Properties predicted by machine learning for known or invented materials

When the (120) surface of MgZnGa₄Sn₂O₁₂ in P1̄ (from the bulk band edges) is calculated with ML-r2SCAN meta-GGA, the valence band maximum below the vacuum level is 7.57 eV.

When Mg2Cd3TeSe3S in C222 is calculated with ML-r2SCAN+rVV10, the heat of formation is -0.96 eV atom⁻¹.